Surrogate-model predictions

compound	method	remark	work of separation [J/m²]
Cmcm CrB(111) on P4/mmm TiAlN2(110) [rock salt (100)]	estimated r²SCAN+rVV10	-	2.19
hexagonal ScB2 (10-11) grown on tetragonal CsN3 (110)	estimated r²SCAN+rVV10	this method failed a lab check: work of separation	0.28
cubic ScB12 (100) grown on cubic LaRh2 (100)	estimated r²SCAN+rVV10	-	3.63
orthorhombic ZrTe5 (021) grown on cubic Nb (110)	estimated r²SCAN+rVV10	-	2.15
cubic ScS (100) grown on hexagonal PtSn (10-10)	estimated r²SCAN+rVV10	-	1.11
K (110) coating on MgTiO3 (0001)	estimated r²SCAN+rVV10	this method failed a lab check: a work of adhesion's change between two substrates	1.04
Ga (010) coating on Ti2N (101)	estimated r²SCAN+rVV10	this method has passed no lab check, and failed one on pairs that react	2.64
Pm-3m ZrRh3(111) on P4/nmm ThOS(001)	estimated r²SCAN+rVV10	this method failed a lab check: work of separation	2.12
Co (0001) coating on Zr-terminated CaZrO3 (010)	estimated r²SCAN+rVV10	this method failed a lab check: a work of adhesion's change between two substrates	1.5
TiSi2 (010) (Cmcm) grown on cubic YPo (100)	estimated r²SCAN+rVV10	-	1.91
Pnma LaFeO3(110) on I41/amd SrCu2O2(100)	estimated r²SCAN+rVV10	-	1.42
Pm-3m FeNi3(111) on Pm-3m YbHg(111)	estimated r²SCAN+rVV10	-	2.6
trigonal HfTe2 (0001) grown on hexagonal Ti2GaN (0001)	estimated r²SCAN+rVV10	-	1.75
cubic LuIr2 (100) grown on cubic Cs2ZrCl6 (100)	estimated r²SCAN+rVV10	this method failed a lab check: work of separation	0.5
cubic ScSb (100) grown on orthorhombic ScGe2 (010)	estimated r²SCAN+rVV10	-	1.44
cubic CdS (100) grown on orthorhombic OsP2 (101)	estimated r²SCAN+rVV10	-	1.59